Output of a DFT surrogate

[ML-r2SCAN with HSE06 band edges] MgAu on Ge(111) (remark: this method failed a lab check): n-type barrier height = 0.64 eV
[ML-r2SCAN with HSE06 band edges] ZrRu2 on AlGaN2(10-10) (remark: this method failed a lab check): n-type barrier height = 1.85 eV
[ML-r2SCAN with HSE06 band edges] RhPb2 on GaN(10-10) (remark: this method failed a lab check): n-type barrier height = 1.40 eV
[ML-r2SCAN with HSE06 band edges] MoIr3/AlGaSb2 (001) interface (remark: this method failed a lab check): n-type barrier height = 0.54 eV
[ML-r2SCAN with HSE06 band edges] PdSn3 on In2AsP(110) (remark: this method failed a lab check): n-type barrier height = 0.03 eV
[ML-r2SCAN with HSE06 band edges] NiP3 on Si(110) (remark: this method failed a lab check): n-type barrier height = 0.33 eV
[ML-r2SCAN with HSE06 band edges] Y5Sn3/AlN (10-10) interface (remark: this method failed a lab check): n-type barrier height = 2.34 eV
[ML-r2SCAN with HSE06 band edges] V2Ga5 on diamond(111) (remark: this method failed a lab check): n-type barrier height = 4.12 eV
[ML-r2SCAN with HSE06 band edges] La2Ni3/N-terminated diamond (111) interface (remark: this method failed a lab check): n-type barrier height = 1.26 eV
[ML-r2SCAN with HSE06 band edges] NiAs2/diamond (110) interface (remark: this method failed a lab check): n-type barrier height = 4.08 eV
[ML-r2SCAN with HSE06 band edges] TiH2/6H-SiC (000-1) interface (remark: this method failed a lab check): n-type barrier height = 0.39 eV
[ML-r2SCAN with HSE06 band edges] Rh2P on c-BN(001) (remark: this method failed a lab check): n-type barrier height = 3.48 eV
[ML-r2SCAN with HSE06 band edges] Zr5Ge3/ZnO (0001) interface (remark: this method failed a lab check): n-type barrier height = -0.77 eV
[ML-r2SCAN with HSE06 band edges] ScPd/AlGaN2 (000-1) interface (remark: this method failed a lab check): n-type barrier height = 1.52 eV
[ML-r2SCAN with HSE06 band edges] Ru2Si on Ge(001) (remark: this method failed a lab check): n-type barrier height = 0.62 eV
[ML-r2SCAN with HSE06 band edges] Pt2Ga3/Si (110) interface, with interfacial Er (remark: this method failed a lab check; 4f levels left out): n-type barrier height = 0.54 eV
[ML-r2SCAN with HSE06 band edges] YGa/AlGaSb2 (110) interface (remark: this method failed a lab check): n-type barrier height = 0.30 eV
[ML-r2SCAN with HSE06 band edges] Ni2In3 on F-terminated diamond(110) (remark: this method failed a lab check): n-type barrier height = 0.69 eV
[ML-r2SCAN with HSE06 band edges] Na on AlGaN2(000-1) (remark: this method failed a lab check): n-type barrier height = 3.15 eV
[ML-r2SCAN with HSE06 band edges] NbO on GaN(10-10) (remark: this method failed a lab check): n-type barrier height = 0.73 eV
[ML-r2SCAN with HSE06 band edges] Ti2N on ZnO(0001) (remark: this method failed a lab check): n-type barrier height = -0.42 eV
[ML-r2SCAN with HSE06 band edges] Rh3Se8/GaP (001) interface (remark: this method failed a lab check): n-type barrier height = 1.27 eV
[ML-r2SCAN with HSE06 band edges] Zr2Pd/H-terminated diamond (111) interface (remark: this method failed a lab check): n-type barrier height = 4.34 eV
[ML-r2SCAN with HSE06 band edges] Zr2Cu on 4H-SiC(000-1) (remark: this method failed a lab check): n-type barrier height = 1.30 eV
[ML-r2SCAN with HSE06 band edges] CoPt/CdS (10-10) interface (remark: this method failed a lab check): n-type barrier height = 0.41 eV
[ML-r2SCAN with HSE06 band edges] HfNi2Si2 on InGaP2(001) (remark: this method failed a lab check): n-type barrier height = 0.87 eV
[ML-r2SCAN with HSE06 band edges] Pt3Pb/ZnO (10-10) interface (remark: this method failed a lab check): n-type barrier height = 0.30 eV
[ML-r2SCAN with HSE06 band edges] ScH2/Si (110) interface, with interfacial As (remark: this method failed a lab check): n-type barrier height = 0.24 eV
[ML-r2SCAN with HSE06 band edges] Zr2Si on GaN(0001) (remark: this method failed a lab check): n-type barrier height = 0.54 eV
[ML-r2SCAN with HSE06 band edges] Hf2Ga3/Si (111) interface, with interfacial Al (remark: this method failed a lab check): n-type barrier height = 0.46 eV
[ML-r2SCAN with HSE06 band edges] NbB2/CdTe (001) interface (remark: this method failed a lab check): n-type barrier height = 0.37 eV
[ML-r2SCAN with HSE06 band edges] NbPt2/H-terminated diamond (001) interface (remark: this method failed a lab check): n-type barrier height = 4.86 eV